These calculated values have been blurred a little, so none is exact.

Evaluating the highest saddle-point energy for solute jumps for the Ca–vacancy pair moving on the Y sublattice in YOF (R-3m, rhombohedral, 4- charge state) (remark: The guest and the vacancy have formal charges of one sign, so they may repel, and be kept together only by the definition) with approximate r²SCAN gives 2.9 eV.
As for the complex formed by Hf on the Zr site and Ge on the Zr site in monoclinic ZrO<sub>2</sub>, the pairing energy ((Ge<sub>Zr</sub>-Hf<sub>Zr</sub>)[0] from Ge<sub>Zr</sub>[0] + Hf<sub>Zr</sub>[0], energy released on pairing) with approximate PBE0 comes out at about -0.1 eV.
Using approximate HSE06, we find that the metastable E<sub>CBM</sub> - E(2+/+) for a missing Se atom in zinc-blende ZnSe (F-43m) is about 0.04 eV.
Next is the Se impurity with 3 titanium and 7 silicon neighbours in a cavity of the amorphous Ti<sub>0.50</sub>Si<sub>0.50</sub> overlayer contacting the Si substrate (site 2 of wide sample 2), where approximate r2SCAN (VASP, relaxed) puts the ΔE<sub>seg</sub> (bulk reference) at -2.1 eV.
For the N-for-As or N-for-P substitution at the heterointerface of In<sub>0.5</sub>Ga<sub>0.5</sub>P on (001)-oriented GaAs (areal density 1.56 × 10¹⁴ cm⁻²), the approximate HSE06 solute energy within In<sub>0.5</sub>Ga<sub>0.5</sub>P referenced to that within GaAs is -0.3 eV.
Property: grain boundary segregation energy per defect; system: Ru (10-12) GB structure 2 with C_i at site 3 and C_Ru at the loose site; approximate r²SCAN value: -0.18 eV.
